Estimates, from a fitted model

# ML-estimated band gap [eV]; ML-estimated volume per atom [Å³ per atom]; ML-estimated Debye temperature [K]; ML-estimated dielectric constant
HfH8Cl4O4 is 6.18, 13.8, 230, 5.8
Ba₈In₁₀B₁₂O₄₁ is 3.67, 13.1, 350, 10.8
Ba₄Ti₃IrO₁₂ (P4/m) is 1.42, 13.2, 410, 48.5
Bi₁.₄In₀.₆Se₃ (R3̄m) is 0.60, 28, 170, 79
LiSn₁.₇Pd₀.₃Br₅ is 2.39, 29, 140, 19.6
BiI2.25Cl0.75 is 1.90, 39, 110, 10.8
CsSn0.42Ge0.58Br3 is 2.05, 37, 140, 19.5
Ag₂SrGeO₄ is 2.13, 14.6, 250, 11.5
PHg3BrO4 is 2.99, 17.0, 180, 12.2
AgAlGeSe₄ is 2.22, 25, 210, 9.8
CaSe0.9S0.1 is 3.91, 26, 330, 10.3
Fe₂.₅₈Zn₀.₂₅O₄ is 2.04, 10.4, 550, 18.7
Rb₂KBiCl₆ is 3.28, 33, 160, 9.2
CuAsPtO2 is 1.17, 13.4, 280, 14.8
Sr₀.₁Pb₀.₉S is 0.91, 26, 200, 144
Tl0.9Rb0.1Sb3As2S8 is 1.76, 25, 190, 47.2
Ba₂.₁Eu₀.₉Sb₄S₉ is 1.53, 27, 200, 26.5
Tl2Mg3Te4 is 1.84, 32, 150, 21.0
La₄CrSbO₉ is 2.35, 15.3, 380, 19.3
Ag₂In₂ZrS₆ is 1.57, 21, 230, 24.4
Sr₆La₃Sc₂Nb₅O₂₆ is 4.02, 13.7, 450, 37.7
InCoAg₂C₂O₈ is 2.69, 11.6, 340, 10.5
Sn₁.₂Ge₀.₈S₃ (Pnma) is 1.97, 25, 220, 17.0
SnAlScO₄ is 3.28, 12.7, 480, 21.2
EuV₄HSe₁₂ is 0.39, 22, 180, 15.2
RbGdS₁.₉₈O₀.₀₂ (R3̄m) is 3.79, 28, 250, 11.3
ScInMoSe₄S is 1.09, 23, 220, 18.4
Lu₂FeCoO₆ is 1.51, 10.8, 420, 20.0
La₆Mn₂TeS₁₀ is 1.96, 24, 250, 20.8
Na₂FeTiO₄ is 1.73, 11.1, 530, 17.0
SmFe₃Pb₂O₈ is 1.90, 13.0, 350, 40.2
Tl₀.₀₂Bi₀.₉₈H₉C₃ is 3.15, 10.8, 210, 5.7